# Estimates from a network trained on simulations for real and hypothetical materials (not simulated directly)

compound; symmetry; case; functional; remark; result
Hf5Si4; P4_12_12; -; ML-r2SCAN, quasi-harmonic to first order; -; mean linear thermal expansion coefficient at room temperature from r2SCAN 7.4 ppm/°C
amorphous Hf73Al18P9 oxide; -; -; ML-r2SCAN+rVV10; a learned potential made the glass; Young's modulus (Y) 138 GPa
(10-1) WCdBa2O6 surface; C2/m; -; ML-r2SCAN+U; -; surface formation energy 1.00 J/m^2
(101) Ir2Ca6Li4O9 surface; P-1; from the bulk band edges; ML-r2SCAN+rVV10; -; E_vac − E_VBM 2.52 eV